At the ML-r²SCAN+rVV10 level, the (001) surface of CsTmZnS3 in Cmcm (from the bulk band edges) (remark: 4f levels left out) shows an electron affinity of 1.9 eV. According to ML-r²SCAN, Ca8Mg4Cu5Ge2 in P-1 has a figure of merit ρλ along the optimal transport axis of 21 ×10⁻¹⁶ Ω m². At the ML-r²SCAN level, Ba3SrZn6Sn4 in I-4 shows a D(E_F) of 0.31 per eV per atom. At the ML-r²SCAN shifted to the HSE06 gap level, Li2Al2TiSi3O12 in P1 shows a maximum theoretical PV efficiency for a 0.5-micrometer-thick absorber (direct absorption only) of 0 %. According to ML-r²SCAN+rVV10, C10H16N2O8 in P-1 has an electron density-of-states effective mass of 7 mₑ. According to ML-HSE, InGaGeTeSe in P1 has an estimated energy gap including spin-orbit interaction of 0.9 eV. According to ML-r²SCAN, SrCaPt2Al4 in P2/m has an interband imaginary permittivity ε″ at 1.5 eV of 16. At the ML-r²SCAN+rVV10 shifted to the HSE06 gap level, CsRb2KCl4 in P2/m shows a photon energy hν at the 1 per micron onset of direct absorption of 6.3 eV.